Machine-learning estimates, not calculations

| formula | case | functional | remark | result |
|---|---|---|---|---|
| AlN | Ni_i–As_N center | ML-estimated DFT-HSE06 | shallow levels aren't counted | charge-state transition level (4+/3+) referenced to the VBM 0.06 eV |
| GaN | F_i–Y_Ga center | ML-DFT-HSE06 | - | pair binding energy (positive = bound) for neutral defects 0.71 eV |
| 4H-CSi | Ge_Si–Cd_Si center | ML-predicted DFT-HSE06 | - | pair binding energy (positive = bound) for (Cd_Si–Ge_Si)′ formed from Cd_Si′ + Ge_Si× -0.04 eV |
| cubic diamond (C) | Cu_i–Ni_C center | estimated DFT-HSE06 | - | pair binding energy (positive = bound) for E_F at the VBM 0.59 eV |